Surrogate-model predictions

{"compound": "wurtzite AlN", "system": "single Si atom replacing Al and Al at a site normally held by N side by side", "method": "ML-HSE06", "binding energy with pair and constituents neutral [eV]": 3.21}
{"compound": "orthorhombic Si2N2O", "system": "Cl_O-Na_i complex", "method": "ML-HSE06", "remark": "shallow levels aren't counted", "0/-2 ionization level above the VBM [eV]": 6.07}
{"compound": "β-Ga2O3", "system": "As on O's site next to Ti on Ga's site", "method": "ML-estimated HSE06", "complex binding energy for total charge 0 [eV]": 0.58}
{"compound": "polar orthorhombic HfO2", "system": "Cr atom at an interstitial site next to interstitial O", "method": "ML-estimated HSE06", "remark": "shallow levels aren't counted", "(-3/-4) level measured from the valence band maximum [eV]": 5.51}
{"compound": "ZrSiO4", "space_group": "I41/amd", "system": "gallium in place of one zirconium atom next to a V_Zr vacancy", "method": "estimated HSE06", "binding energy (positive if they attract) (between neutral defects) [eV]": 1.17}
{"compound": "ZnSe", "system": "interstitially diffusing Si in the +1 charge state, zinc-blende", "method": "surrogate r2SCAN", "long-range migration barrier [eV]": 0.67}
{"compound": "monoclinic ZrO2", "system": "La on Zr's site next to interstitial O", "method": "ML-predicted HSE06", "remark": "shallow levels aren't counted", "+1/-1 level, VBM-referenced [eV]": 1.29}
{"compound": "HfZrO4", "space_group": "Pc", "system": "nearest-neighbor pair of W replacing a Hf atom and Al replacing a Zr atom, an ordered alloy", "method": "estimated HSE06", "remark": "shallow levels aren't counted", "ε(-1/-2) referenced to the valence band edge [eV]": 4.86}
{"compound": "zinc-blende GaAs", "system": "Lu on Ga moving with a neighbouring V_Ga in charge state -3", "method": "ML-estimated HSE06", "long-range migration barrier [eV]": 2.26}
{"compound": "La2O3", "system": "-4 state of Ba on the La site paired with a La vacancy, hexagonal", "method": "surrogate r2SCAN", "rate-limiting migration barrier [eV]": 2.03}
{"compound": "wurtzite GaN", "space_group": "P63mc", "system": "first-neighbour pair formed by the In-on-Ga substitution and Sr on the Ga sublattice", "method": "ML-HSE06", "binding energy (positive if they attract) (Fermi level at the conduction band's bottom) [eV]": -0.07}
{"compound": "fcc Rh", "system": "Ga on the Rh site paired with a Rh vacancy", "method": "ML-estimated r2SCAN", "energy barrier for diffusion (excluding formation) [eV]": 1.71}
{"compound": "zinc-blende AlAs", "system": "Sr-on-Al substitution in the first coordination shell of an interstitial Be atom", "method": "estimated HSE06", "binding energy (positive if they attract) (Sr_Al(-1) + Be_i(0) → Sr_Al–Be_i(-1)) [eV]": 0.31}
{"compound": "alpha-quartz SiO2", "space_group": "P3221", "system": "complex of Na on the Si site and Sb on the Si site", "method": "surrogate HSE06", "remark": "shallow levels aren't counted", "transition level for +1/0 relative to the VBM [eV]": 1.22}
{"compound": "crystalline InGaZnO4, with Ga and Zn ordered in rows", "system": "complex of W substituting for In and F at an interstitial site at nearest-neighbour separation", "method": "ML-predicted HSE06", "fixed-charge binding energy for W_In(+3) + F_i(-1) → W_In–F_i(+2) [eV]": 1.3}
{"compound": "α-quartz GeO2", "system": "1NN complex of one H atom in an interstitial position with the C-on-O substitution", "method": "ML-predicted HSE06", "remark": "shallow levels aren't counted", "transition level above valence band (0/-1) [eV]": 3.76}